Surrogate-model predictions

{"formula": "MgO", "sg": "Fm-3m", "case": "In on Mg's site next to interstitial Cl", "xc": "ML-estimated HSE", "complex binding energy (energy cost of separating the pair) for In_Mg^{•} + Cl_i^{•} ⇌ (In_Mg-Cl_i)^{••} [eV]": -0.45}
{"formula": "fluorite-type CaF2", "sg": "Fm-3m", "case": "interstitial chromium diffusion, +2 charge state", "xc": "ML-predicted r²SCAN", "migration barrier [eV]": 1.57}
{"formula": "ZrSiO4", "sg": "I41/amd", "case": "B on Zr's site next to Ga on Si's site", "xc": "surrogate HSE", "complex binding energy (energy cost of separating the pair) for B_Zr^{×} + Ga_Si′ ⇌ (B_Zr-Ga_Si)′ [eV]": 0.71}
{"formula": "quartz (SiO2)", "sg": "P3221", "case": "Br_O-P_Si complex", "xc": "surrogate HSE", "complex binding energy (energy cost of separating the pair) for EF = Ev + Eg/2 [eV]": -0.7}
{"formula": "beta-Ga2O3", "sg": "C2/m", "case": "Sr on Ga's site next to interstitial F", "xc": "ML-predicted HSE", "remark": "shallow levels aren't counted", "(0/-) thermodynamic transition level above the valence band edge [eV]": 1.33}
{"formula": "bixbyite In2O3", "sg": "Ia-3", "case": "Be_In-F_O complex", "xc": "ML-estimated HSE", "complex binding energy (energy cost of separating the pair) for Fermi level at the host's own trapped hole's level [eV]": -0.24}
{"formula": "sphalerite-type CdTe", "case": "Be_Cd-H_i complex", "xc": "estimated HSE", "remark": "shallow levels aren't counted", "(+/-) thermodynamic transition level above the valence band edge [eV]": 1.33}
{"formula": "corundum (Al2O3)", "case": "N_O-W_Al complex", "xc": "ML-HSE", "complex binding energy (energy cost of separating the pair) for N_O^{•••} + W_Al^{•••} ⇌ (N_O-W_Al)^{••••••} [eV]": -2.71}
{"formula": "4H-SiC", "case": "nickel-on-silicon substitution neighboring a vanadium-on-silicon substitution", "xc": "ML-estimated HSE", "complex binding energy (energy cost of separating the pair) for Ni_Si′ + vanadium_Si^{•} ⇌ (Ni_Si-vanadium_Si)^{×} [eV]": 0.71}
{"formula": "wurtzite BeO", "sg": "P63mc", "case": "diffusion of oxygen-site carbon via oxygen vacancies, neutral", "xc": "ML-predicted HSE", "migration barrier [eV]": 3.1}
{"formula": "HfZrO4", "sg": "Pc", "case": "N_O-Si_O complex, an ordered alloy", "xc": "ML-estimated HSE", "complex binding energy (energy cost of separating the pair) for n-type limit, EF = Ec [eV]": -0.23}
{"formula": "zircon-type HfSiO4", "case": "Cu_Hf-O_Si complex", "xc": "surrogate HSE", "complex binding energy (energy cost of separating the pair) for p-type limit, EF = Ev [eV]": 0.5}
{"formula": "zinc-blende ZnS", "case": "Lu_Zn-Ta_Zn complex", "xc": "ML-HSE", "complex binding energy (energy cost of separating the pair) for Lu_Zn^{•} + Ta_Zn^{×} ⇌ (Lu_Zn-Ta_Zn)^{•} [eV]": 0.24}
{"formula": "diamond cubic Si", "sg": "Fd-3m", "case": "C_Si-Mn_i complex", "xc": "surrogate HSE", "complex binding energy (energy cost of separating the pair) for C_Si^{×} + Mn_i^{••} ⇌ (C_Si-Mn_i)^{••} [eV]": -0.09}
{"formula": "wurtzite AlN", "case": "interstitial lithium atom neighboring an interstitial vanadium atom", "xc": "ML-estimated HSE", "complex binding energy (energy cost of separating the pair) for neutral defects [eV]": 1.63}
{"formula": "A-type La2O3", "case": "C_O-Mg_La complex", "xc": "ML-estimated HSE", "remark": "shallow levels aren't counted", "(+/-) thermodynamic transition level below the conduction band edge [eV]": 1.91}